Task: estimate the ML-r2SCAN+rVV10 result for Sr(0001) on BaAu₂O₄(110) (remark: this method failed a lab check).
Answer: separation work 4.41 J/m²

Task: estimate the ML-r2SCAN+rVV10 result for FrRbAgBr₃ (P2₁/m).
Answer: estimated bandgap 2.83 eV